# Machine-learning estimates for materials that may not exist (not first-principles results)

ML-r2SCAN meta-GGA predicts that a (211)-oriented surface of yttrium molybdenum boride (YMoB4) (Pbam) (from the bulk band edges) has an ionization potential of 4.25 eV. ML-r²SCAN+rVV10 with HSE06 band edges predicts that gallium incorporated on the indium sublattice (GaIn) in strontium indium sulfide (SrIn2S4) (Fddd) (remark: further charges may be stable) has a transition level above valence band (+1/0) of 0.21 eV. ML-r²SCAN+rVV10 gives thallium niobium sulfide (Tl4Nb2S11) (P-1) (remark: without LO-TO splitting) a highest zone-center phonon of 514 cm-1. ML-HSE06 hybrid DFT predicts that strontium zirconium titanium oxide (SrZrTi2O7) (C2) has an electronic permittivity of 3.80. ML-r2SCAN meta-GGA gives a (201)-oriented surface of samarium gold silicide (SmAuSi) (Pnma) a surface energy of 1.22 J/m2. ML-r2SCAN meta-GGA gives AgBi deposited on amorphous HfO2 (remark: a learned potential made the glass) a unrelaxed work of separation of 0.24 J/m². ML-r2SCAN meta-GGA predicts that the (010) surface of Li5TaO5 (C2/m) (from the bulk band edges) has an ionization potential of 5.78 eV. ML-r2SCAN meta-GGA gives the neutral aluminum vacancy (VAl) in Pd4InAl intermetallic (P2_1/m) (Al-rich) a formation energy of 2.77 eV. ML-r²SCAN with HSE06 band edges predicts that the interface between IrSn and InGaAs2(110) (remark: this method failed a lab check) has an electron barrier of 0.01 eV. ML-r2SCAN meta-GGA gives yttrium zirconium nitride (Y2Zr7N10) (P-1) a shear modulus of 146 GPa. ML-HSE06 hybrid DFT predicts that lithium incorporated on the zinc sublattice (LiZn) in BaZn2(AsO4)2 (P2_1/c) (remark: further charges may be stable) has a transition level above valence band (0/-1) of 1.02 eV. ML-r2SCAN meta-GGA predicts that Sr2SbH (P4/nmm) (at 300 K) has an isotopically pure lattice thermal conductivity of 3.8 W/(m K). ML-r²SCAN+rVV10 predicts that barium magnesium scandium sulfide (Ba3Mg3Sc4S16) (P2_1/m) has a formation energy of -1.79 eV/atom. ML-HSE06 hybrid DFT predicts that Ba5Mg2In9As2Pd4 (R3) has an estimated band gap of 0.00 eV. ML-r²SCAN with HSE06 band edges gives the interface between Ta2C and β-Ga2O3(001) (remark: this method failed a lab check) an electron barrier of -0.02 eV. ML-r2SCAN meta-GGA gives the (201) surface of MgHfZr4La6 (C2/m) a work function of 3.02 eV.